Estimated by a model fitted to DFT

ML-estimated r2SCAN+rVV10 predicts that hexagonal Ru7B3(10-10) on top of tetragonal TaAs(001) has a work of separation of 5.48 J/m2.

ML-estimated r2SCAN+rVV10 predicts that Cmcm VB(010) on R-3m RbLuSe2(10-14) (remark: this method failed a lab check: work of separation) has a work of separation of 1.24 J/m2.

ML-estimated r2SCAN+rVV10 gives P6322 BaAl2O4(0001) on Pm-3m SrMnO3(111) a work of separation of 2.06 J/m2.

ML-estimated r2SCAN+rVV10 gives Al(001) deposited on TiC(001) (remark: this method has passed no lab check, and failed one on pairs that react) a work of separation of 1.97 J/m2.

ML-estimated r2SCAN+rVV10 predicts that hexagonal Ti5Si3(10-10) on top of cubic Cu3TaS4(100) (remark: this method failed a lab check: work of separation) has a work of separation of 2.43 J/m2.

ML-estimated r2SCAN+rVV10 predicts that monoclinic Te2O5(10-1) on top of rhombohedral RhF3(01-12) has a work of separation of 1.1 J/m2.

ML-estimated r2SCAN+rVV10 predicts that hexagonal Ti(0001) on top of tetragonal FeGa3(111) (remark: this method failed a lab check: work of separation) has a work of separation of 3.77 J/m2.

ML-estimated r2SCAN+rVV10 predicts that hexagonal Hf(10-10) on top of tetragonal YSi2(103) has a work of separation of 3.17 J/m2.